Machine-learning estimates, not calculations

P4/nmm NdSF(001) on F-43m GaSb(100) by estimated r2SCAN+rVV10 → interfacial work of separation 0.4 J m-2
hexagonal Hf(10-11)/cubic GaAs(110) by estimated r2SCAN+rVV10 (remark: this method failed a lab check: work of separation) → interfacial work of separation 2.6 J m-2
cubic LaS(100)/hexagonal AlB2(10-12) by estimated r2SCAN+rVV10 → interfacial work of separation 1.9 J m-2
Fm-3m RbCl(100) on Fm-3m MgO(100) by estimated r2SCAN+rVV10 → interfacial work of separation 0.3 J m-2
F-43m ZnS(100) on Pm-3m SrTiO3(110) by estimated r2SCAN+rVV10 → interfacial work of separation 0.7 J m-2
orthorhombic Ga(100)/orthorhombic NbB(111) by estimated r2SCAN+rVV10 → interfacial work of separation 2.9 J m-2
CuZn(110)/MgAl2O4(001) (spinel type) interface by estimated r2SCAN+rVV10 (remark: this method failed a lab check: a work of adhesion's change between two substrates) → interfacial work of separation 0.6 J m-2
rhombohedral RbHoO2(10-14)/hexagonal MoSe2(0001) by estimated r2SCAN+rVV10 → interfacial work of separation 0.4 J m-2